# ML estimates for possibly hypothetical materials (not calculations)

an ML model of a learned potential run on Sc–Y–Si–O–N glass (17.7 at.% Sc, 11.7 at.% Y, 10.9 at.% Si, 47.1 at.% O and 12.5 at.% N) finished: density = 4.02 g/cm³
an ML model of a learned potential run on GeSeS glass (atomic ratio Ge:Se:S = 45:20:35) finished: density = 3.82 g/cm³
an ML model of a learned potential run on amorphous Mg49Si38La8Ta5 oxide finished: density = 3.49 g/cm³
an ML model of a learned potential run on SiAsSb glass (atomic ratio Si:As:Sb = 9:17:74) finished: density = 5.50 g/cm³
an ML model of a learned potential run on amorphous Te22Ge7Si8S63 finished: density = 3.01 g/cm³
an ML model of a learned potential run on GaSiSbSe glass (atomic ratio Ga:Si:Sb:Se = 37:9:12:42) finished: density = 4.65 g/cm³
an ML model of a learned potential run on GaGeAsS glass (atomic ratio Ga:Ge:As:S = 18:21:19:42) finished: density = 3.80 g/cm³
an ML model of a learned potential run on SiAsTeSe glass (atomic ratio Si:As:Te:Se = 21:18:54:7) finished: density = 4.53 g/cm³
an ML model of a learned potential run on amorphous Si43Al39Sr18 oxynitride with 5% N finished: density = 2.94 g/cm³
an ML model of a learned potential run on amorphous La55Si45 oxynitride with 40% N finished: density = 5.07 g/cm³
an ML model of a learned potential run on amorphous Si35Y31Al20Sc14 oxynitride with 36% N finished: density = 3.84 g/cm³
an ML model of a learned potential run on amorphous As17Ga12Te71 finished: density = 5.46 g/cm³
an ML model of a learned potential run on SiSbSe glass (atomic ratio Si:Sb:Se = 11:5:84) finished: density = 3.92 g/cm³
an ML model of a learned potential run on amorphous Ge13S55Te32 finished: density = 3.71 g/cm³
an ML model of a learned potential run on Al–Si–La–O glass (24.3 at.% Al, 10.2 at.% Si, 3.4 at.% La and 62 at.% O) finished: density = 3.10 g/cm³
an ML model of a learned potential run on Si–Al–O–N glass (34.6 at.% Si, 3 at.% Al, 39.9 at.% O and 22.5 at.% N) finished: density = 2.61 g/cm³
an ML model of a learned potential run on amorphous Si75Sn25 oxide finished: density = 2.73 g/cm³
an ML model of a learned potential run on AgSiS glass (atomic ratio Ag:Si:S = 15:45:40) finished: density = 3.19 g/cm³
an ML model of a learned potential run on GeAsSe glass (atomic ratio Ge:As:Se = 26:16:58) finished: density = 4.18 g/cm³
an ML model of a learned potential run on Si–Mg–Sc–O–N glass (27.7 at.% Si, 5.3 at.% Mg, 4.9 at.% Sc, 49.6 at.% O and 12.4 at.% N) finished: density = 2.67 g/cm³
an ML model of a learned potential run on GeAsSe glass (atomic ratio Ge:As:Se = 43:5:52) finished: density = 4.56 g/cm³
an ML model of a learned potential run on GaSiTeSe glass (atomic ratio Ga:Si:Te:Se = 13:30:42:15) finished: density = 4.17 g/cm³
an ML model of a learned potential run on Si–Al–Mg–O glass (30.5 at.% Si, 2.1 at.% Al, 1.7 at.% Mg and 65.8 at.% O) finished: density = 2.22 g/cm³
an ML model of a learned potential run on amorphous Si66La34 oxynitride with 40% N finished: density = 4.24 g/cm³